{"compound": "barium hexaselenodiphosphate(IV)", "space_group": "P21/c", "system": "substitutional antimony impurity at the selenium site", "method": "ML-r2SCAN+rVV10 with HSE06 band edges", "remark": "further charges may be stable", "transition level above valence band (+1/0) [eV]": 0.94}
{"compound": "copper indium oxide", "space_group": "R-3m", "system": "copper self-interstitial", "method": "ML-r2SCAN with HSE06 band edges", "remark": "further charges may be stable", "transition level above valence band (+1/0) [eV]": 1.63}
{"compound": "BaSr2O3 (barium strontium oxide)", "space_group": "P-3m1", "system": "substitutional europium impurity at the strontium site", "method": "ML-r2SCAN with HSE06 band edges", "remark": "further charges may be stable", "transition level above valence band (+1/0) [eV]": 2.96}
{"compound": "MgScHfN3", "space_group": "P3112", "system": "N on Sc's site", "method": "ML-HSE06", "remark": "further charges may be stable", "transition level above valence band (+1/0) [eV]": 0.75}
{"compound": "SrCaAuAs (strontium calcium gold arsenide)", "space_group": "F-43m", "system": "substitutional sulfur impurity at the strontium site", "method": "ML-HSE06", "remark": "further charges may be stable", "transition level above valence band (+1/0) [eV]": 0.08}
{"compound": "Ca2TaN3", "space_group": "C2/c", "system": "interstitial N", "method": "ML-r2SCAN with HSE06 band edges", "remark": "further charges may be stable", "transition level above valence band (+1/0) [eV]": 0.90}
{"compound": "B2 Be1 Ge2 O8", "space_group": "I41/acd", "system": "substitutional aluminum impurity at the beryllium site", "method": "ML-r2SCAN with HSE06 band edges", "remark": "further charges may be stable", "transition level above valence band (+1/0) [eV]": 5.38}
{"compound": "potassium triniobate", "space_group": "Cmcm", "system": "hydrogen at an interstitial site", "method": "ML-DD-RSH-CAM", "remark": "further charges may be stable", "transition level above valence band (+1/0) [eV]": 4.89}
{"compound": "Ge1 Pt1 Se1", "space_group": "Pca21", "system": "substitutional carbon impurity at the selenium site", "method": "ML-r2SCAN with HSE06 band edges", "remark": "further charges may be stable", "transition level above valence band (+1/0) [eV]": 0.25}
{"compound": "Ba3HfF10 (barium hafnium fluoride)", "space_group": "Cmcm", "system": "substitutional oxygen impurity at the fluorine site", "method": "ML-r2SCAN with HSE06 band edges", "remark": "further charges may be stable", "transition level above valence band (+1/0) [eV]": 2.10}
{"compound": "CdMgO2", "space_group": "Pna21", "system": "interstitial Cd", "method": "ML-DD-RSH-CAM", "remark": "further charges may be stable", "transition level above valence band (+1/0) [eV]": 3.89}
{"compound": "bismuth triselenide", "space_group": "R-3m", "system": "hydrogen at an interstitial site", "method": "ML-HSE06", "remark": "further charges may be stable", "transition level above valence band (+1/0) [eV]": 0.78}